Estimated by a model fitted to DFT

At the ML-predicted HSE06 level, the Ni–In complex ($\mathrm{Ni_{Al}}$–$\mathrm{In_{Al}}$) in alpha-Al$_{2}$O$_{3}$ (remark: shallow levels aren't counted) shows a (+/2+) defect level above the top of the valence band of 0.16 eV.

At the ML-estimated HSE06 level, C on In's site next to C on O's site in bixbyite In2O3 (Ia-3) (remark: shallow levels aren't counted) shows a (+/2+) defect level above the top of the valence band of 2.57 eV.

According to ML-HSE06, Lu on Si's site next to Sn on Si's site in alpha-quartz SiO2 (P3221) (remark: shallow levels aren't counted) has a (2-/-) defect level above the top of the valence band of 7.09 eV.

At the surrogate HSE06 level, the Al–vacancy complex ($\mathrm{Al_{i}}$–$\mathrm{V_{N}}$) in wurtzite AlN (remark: shallow levels aren't counted) shows a (3+/4+) defect level above the top of the valence band of 1.78 eV.

At the ML-predicted HSE06 level, the Ga–Ga complex ($\mathrm{Ga_{Sr}}$–$\mathrm{Ga_{Sr}}$) in tetragonal SrTiO$_{3}$ (remark: shallow levels aren't counted) shows a (0/2+) defect level above the top of the valence band of 3.11 eV.

At the ML-estimated HSE06 level, the Sb–B complex ($\mathrm{Sb_{Zr}}$–$\mathrm{B_{Zr}}$) in baddeleyite (ZrO$_{2}$) (remark: shallow levels aren't counted) shows a (0/+) defect level above the top of the valence band of 0.87 eV.

According to ML-estimated HSE06, Re on Zr's site next to W on Zr's site in HfZrO4 (Pc) (an ordered alloy) (remark: shallow levels aren't counted) has a (4+/5+) defect level above the top of the valence band of 2.31 eV.

At the ML-HSE06 level, the H–Ti complex ($\mathrm{H_{i}}$–$\mathrm{Ti_{B}}$) in h-BN (remark: shallow levels aren't counted) shows a (-/0) defect level above the top of the valence band of 4.66 eV.

According to ML-estimated HSE06, the Ti–Na complex ($\mathrm{Ti_{Si}}$–$\mathrm{Na_{Si}}$) in beta-Si$_{3}$N$_{4}$ (#176) (remark: shallow levels aren't counted) has a (0/+) defect level above the top of the valence band of 0.46 eV.

At the estimated HSE06 level, Mg on Ti's site next to interstitial Cu in rutile TiO2 (P42/mnm) (remark: shallow levels aren't counted) shows a (0/+) defect level above the top of the valence band of 0.39 eV.

According to ML-HSE06, the Fe–P complex ($\mathrm{Fe_{i}}$–$\mathrm{P_{Si}}$) in diamond cubic Si (#227) (remark: shallow levels aren't counted) has a (0/+) defect level above the top of the valence band of 1.12 eV.

According to estimated HSE06, the Mg–F complex ($\mathrm{Mg_{Si}}$–$\mathrm{F_{N}}$) in Si$_{2}$N$_{2}$O (#36) (remark: shallow levels aren't counted) has a (4-/2-) defect level above the top of the valence band of 6.59 eV.

According to ML-HSE06, the Zn–Zn complex ($\mathrm{Zn_{Ge}}$–$\mathrm{Zn_{Ge}}$) in α-Ge (remark: shallow levels aren't counted) has a (3-/2-) defect level above the top of the valence band of 0.49 eV.

At the ML-estimated HSE06 level, N on O's site next to interstitial C in β-Ga2O3 (C2/m) (remark: shallow levels aren't counted) shows a (2+/3+) defect level above the top of the valence band of 0.94 eV.

At the ML-predicted HSE06 level, the Na–S complex ($\mathrm{Na_{i}}$–$\mathrm{S_{As}}$) in zinc-blende GaAs (#216) (remark: shallow levels aren't counted) shows a (0/2+) defect level above the top of the valence band of 1.12 eV.

At the ML-HSE06 level, the Zn–Pt complex ($\mathrm{Zn_{Si}}$–$\mathrm{Pt_{Ge}}$) in zinc-blende Si$_{0.5}$Ge$_{0.5}$ (#216) (ordered alloy structure) (remark: shallow levels aren't counted) shows a (2-/-) defect level above the top of the valence band of 0.71 eV.

At the surrogate HSE06 level, the Ta–Cd complex ($\mathrm{Ta_{Sn}}$–$\mathrm{Cd_{Sn}}$) in α-SnO (remark: shallow levels aren't counted) shows a (-/+) defect level above the top of the valence band of 0.19 eV.

At the surrogate HSE06 level, the S–As complex ($\mathrm{S_{C}}$–$\mathrm{As_{C}}$) in 4H-SiC (#186) (remark: shallow levels aren't counted) shows a (2+/3+) defect level above the top of the valence band of 2.15 eV.

At the ML-estimated HSE06 level, the Si–Mn complex ($\mathrm{Si_{Hf}}$–$\mathrm{Mn_{Hf}}$) in monoclinic HfO$_{2}$ (remark: shallow levels aren't counted) shows a (-/0) defect level above the top of the valence band of 1.84 eV.

At the ML-predicted HSE06 level, C on O's site next to F on O's site in alpha-quartz GeO2 (P3121) (remark: shallow levels aren't counted) shows a (0/+) defect level above the top of the valence band of 2.6 eV.

According to ML-estimated HSE06, the C–Zr complex ($\mathrm{C_{i}}$–$\mathrm{Zr_{Mg}}$) in rock-salt MgO (remark: shallow levels aren't counted) has a (2+/3+) defect level above the top of the valence band of 2.02 eV.

According to ML-predicted HSE06, the H–Cl complex ($\mathrm{H_{i}}$–$\mathrm{Cl_{i}}$) in molybdenite (MoS$_{2}$) (#194) (remark: shallow levels aren't counted) has a (0/2+) defect level above the top of the valence band of 0.27 eV.

According to ML-estimated HSE06, the N–In complex ($\mathrm{N_{i}}$–$\mathrm{In_{Zn}}$) in zinc-blende ZnSe (#216) (remark: shallow levels aren't counted) has a (0/+) defect level above the top of the valence band of 0.52 eV.

According to ML-estimated HSE06, the La–Hf complex ($\mathrm{La_{Be}}$–$\mathrm{Hf_{Be}}$) in wurtzite BeO (#186) (remark: shallow levels aren't counted) has a (2-/-) defect level above the top of the valence band of 9.04 eV.